Machine-learning estimates, not calculations

- Dy₂O₃(110)/HfSe₃(001): surrogate r2SCAN+rVV10 interface separation energy 0.49 J/m^2
- Ni₃P(110)/CoGa₃(100): surrogate r2SCAN+rVV10 interface separation energy 2.57 J/m^2
- Sc₅Ge₃(101̄0)/CoB(210): surrogate r2SCAN+rVV10 interface separation energy 3.51 J/m^2
- cubic TaN(100)/Nb₂AlC(0001): surrogate r2SCAN+rVV10 interface separation energy 3.88 J/m^2
- Fm-3m Pt(111) on Pbcn Mo2C(010): surrogate r2SCAN+rVV10 interface separation energy 4.75 J/m^2
- Mg(101̄1)/tetragonal GeO₂(100): surrogate r2SCAN+rVV10 (remark: this method failed a lab check: work of separation) interface separation energy 1.92 J/m^2
- CrB(111)/TaSb₂(001): surrogate r2SCAN+rVV10 interface separation energy 3.63 J/m^2
- Fm-3m Au(111) on C2/m NbAs2(10-1): surrogate r2SCAN+rVV10 interface separation energy 1.56 J/m^2
- Ni(100)/BAs(110): surrogate r2SCAN+rVV10 (remark: this method failed a lab check: work of separation) interface separation energy 2.96 J/m^2
- LuVO₄(100)/TlBiS₂(0001): surrogate r2SCAN+rVV10 interface separation energy 0.29 J/m^2
- ThIr₅(0001)/Ba₂PCl(0001): surrogate r2SCAN+rVV10 (remark: this method failed a lab check: work of separation) interface separation energy 1.06 J/m^2
- NbIr₃(110)/GaAs(110): surrogate r2SCAN+rVV10 (remark: this method failed a lab check: work of separation) interface separation energy 3.37 J/m^2
- Pm-3m LaPb3(100) on Im-3m W(110): surrogate r2SCAN+rVV10 interface separation energy 2.59 J/m^2
- Mo₃Al₂C(110)/TaSe₃(001): surrogate r2SCAN+rVV10 interface separation energy 1.89 J/m^2
- CaZrO₃(100)/Bi₂GeO₅(100): surrogate r2SCAN+rVV10 interface separation energy 2 J/m^2
- ZrTe(112̄0)/ZnWO₄(110): surrogate r2SCAN+rVV10 (remark: this method failed a lab check: work of separation) interface separation energy 1.55 J/m^2